Values estimated by a neural network for materials that may not exist (not first-principles results):

ML-r2SCAN meta-GGA run on tetragonal MnPt6Ge in P4/mmm, tetragonal finished: estimated electronic band gap = 0.00 eV
ML-r2SCAN meta-GGA run on trigonal Ce4Y21MgCu7N5O7 in P3m1, trigonal finished: estimated electronic band gap = 0.00 eV
ML-r2SCAN meta-GGA run on Li2Zr3In2Ga10N12 in P1 finished: estimated electronic band gap = 0.13 eV
ML-r2SCAN meta-GGA run on Ti3AlV3Ni3 in I4/mmm finished: estimated electronic band gap = 0.00 eV